Surrogate-model predictions

We ran ML-estimated DFT-HSE06 on diffusion of interstitial Re in ZnO [P6$_{3}$mc] (wurtzite, q=+3) and found that its migration barrier is 1.43 eV.
We ran ML-DFT-HSE06 on vanadium migration by the interstitial mechanism in Si2N2O [Cmc21] (orthorhombic, charge +3) and found that its migration barrier is 0.81 eV.
When vacancy-mediated vanadium diffusion on the C sublattice in SiC [F$\bar{4}$3m] (3C, q=-1) is calculated with estimated DFT-r2SCAN, the migration barrier is 4.92 eV.
We ran ML-estimated DFT-r2SCAN on V$_{\mathrm{Al}}$-mediated Nb$_{\mathrm{Al}}$ diffusion in Al$_{2}$O$_{3}$ [C2/m] (θ-phase, q=-1) and found that its migration barrier is 2.82 eV.
When V$_{\mathrm{Si}}$-mediated Zr$_{\mathrm{Si}}$ diffusion in Si [Fd$\bar{3}$m] (diamond-cubic, q=+1) is calculated with ML-DFT-r2SCAN, the migration barrier is 1.95 eV.
When V$_{\mathrm{Ga}}$-mediated Cd$_{\mathrm{Ga}}$ diffusion in GaN [P6$_{3}$mc] (wurtzite, q=-4) is calculated with ML-DFT-r2SCAN, the migration barrier is 2.22 eV.
When diffusion of interstitial P in La$_{2}$O$_{3}$ [P$\bar{3}$m1] (hexagonal, q=+1) is calculated with surrogate DFT-r2SCAN, the migration barrier is 1.18 eV.
When diffusion of interstitial He in CdTe [F$\bar{4}$3m] (zinc-blende, q=0) is calculated with ML-estimated DFT-r2SCAN, the migration barrier is 0.62 eV.
When Co migration by the vacancy mechanism in Ge [Fd-3m] (diamond-cubic, on Ge's site, paired with a vacancy of Ge, charge -1) is calculated with estimated DFT-HSE06, the migration barrier is 1.14 eV.
We ran ML-predicted DFT-r2SCAN on V$_{\mathrm{N}}$-mediated Cl$_{\mathrm{N}}$ diffusion in AlN [P6$_{3}$mc] (wurtzite, q=+3) and found that its migration barrier is 4.56 eV.
We ran ML-predicted DFT-HSE06 on Co migration by the interstitial mechanism in LaAlO3 [R-3c] (rhombohedral, charge 0) and found that its migration barrier is 1.44 eV.
When V$_{\mathrm{Ti}}$-mediated Ca$_{\mathrm{Ti}}$ diffusion in Ti [P6$_{3}$/mmc] (hcp) is calculated with surrogate DFT-r2SCAN, the migration barrier is 1.05 eV.
We ran ML-predicted DFT-r2SCAN on V$_{\mathrm{N}}$-mediated Pd$_{\mathrm{N}}$ diffusion in TiN [Fm$\bar{3}$m] (rock-salt) and found that its migration barrier is 3.29 eV.
We ran ML-estimated DFT-r2SCAN on diffusion of interstitial Pt in ZnS [F$\bar{4}$3m] (zinc-blende, q=0) and found that its migration barrier is 0.79 eV.
When diffusion of interstitial In in ZrSiO$_{4}$ [I4$_{1}$/amd] (zircon-type, q=+3) is calculated with surrogate DFT-r2SCAN, the migration barrier is 0.36 eV.
We ran surrogate DFT-r2SCAN on V$_{\mathrm{O}}$-mediated Te$_{\mathrm{O}}$ diffusion in GeO$_{2}$ [P3$_{1}$21] (α-quartz, q=0) and found that its migration barrier is 3.54 eV.
When diffusion of interstitial Co in HfSiO$_{4}$ [I4$_{1}$/amd] (zircon-type, q=+2) is calculated with surrogate DFT-r2SCAN, the migration barrier is 0.58 eV.
When diffusion of interstitial Ge in ZrO$_{2}$ [P2$_{1}$/c] (monoclinic, q=+2) is calculated with ML-predicted DFT-HSE06, the migration barrier is 2.88 eV.
We ran ML-DFT-r2SCAN on V$_{\mathrm{As}}$-mediated N$_{\mathrm{As}}$ diffusion in AlAs [F$\bar{4}$3m] (zinc-blende, q=-3) and found that its migration barrier is 2.7 eV.
We ran ML-predicted DFT-r2SCAN on V$_{\mathrm{Ta}}$-mediated Zr$_{\mathrm{Ta}}$ diffusion in TaC [Fm$\bar{3}$m] (rock-salt) and found that its migration barrier is 4.93 eV.
We ran surrogate DFT-r2SCAN on diffusion of interstitial Ti in Cu$_{2}$O [Pn$\bar{3}$m] (cuprite, q=+4) and found that its migration barrier is 0.88 eV.
We ran surrogate DFT-r2SCAN on vanadium migration by the interstitial mechanism in MoS2 [P63/mmc] (bulk 2H, charge +3) and found that its migration barrier is 1.29 eV.
We ran estimated DFT-r2SCAN on diffusion of interstitial Zr in C [Fd$\bar{3}$m] (diamond-cubic, q=+2) and found that its migration barrier is 2.58 eV.
We ran surrogate DFT-HSE06 on diffusion of interstitial H in ZnTe [F$\bar{4}$3m] (zinc-blende, q=-1) and found that its migration barrier is 0.87 eV.
We ran surrogate DFT-HSE06 on diffusion of interstitial Se in Sc$_{2}$O$_{3}$ [Ia$\bar{3}$] (bixbyite, q=+2) and found that its migration barrier is 1.62 eV.
When V$_{\mathrm{B}}$-mediated Zr$_{\mathrm{B}}$ diffusion in BAs [F$\bar{4}$3m] (zinc-blende, q=+1) is calculated with ML-predicted DFT-r2SCAN, the migration barrier is 4.04 eV.
We ran estimated DFT-HSE06 on diffusion of interstitial Ta in InGaZnO$_{4}$ [P2/m] (ordered crystalline, q=+2) and found that its migration barrier is 1.13 eV.
When V$_{\mathrm{As}}$-mediated Si$_{\mathrm{As}}$ diffusion in GaAs [F$\bar{4}$3m] (zinc-blende, q=-1) is calculated with ML-estimated DFT-r2SCAN, the migration barrier is 2.7 eV.
When diffusion of interstitial Mo in SrTiO$_{3}$ [I4/mcm] (tetragonal, q=+3) is calculated with ML-estimated DFT-HSE06, the migration barrier is 2.2 eV.
We ran surrogate DFT-r2SCAN on V$_{\mathrm{Ni}}$-mediated O$_{\mathrm{Ni}}$ diffusion in Ni [Fm$\bar{3}$m] (fcc) and found that its migration barrier is 1.04 eV.
We ran ML-DFT-r2SCAN on Co migration by the interstitial mechanism in Ga2O3 [C2/m] (β-phase, charge 0) and found that its migration barrier is 0.09 eV.
We ran estimated DFT-HSE06 on diffusion of interstitial Hf in InGaAs$_{2}$ [P$\bar{4}$m2] (ordered zinc-blende, q=+2) and found that its migration barrier is 1.32 eV.